ML estimates (not first-principles results)

With ML-r2SCAN+rVV10, we obtain for amorphous Ta93Mg7 oxide (remark: a learned potential made the glass) a formation energy E_f of -3.03 eV/atom.